{"formula": "Ag5Au3Si2", "sg": "Cm", "xc": "ML-r²SCAN", "spectral width of the indefinite-permittivity range [eV]": 0.000}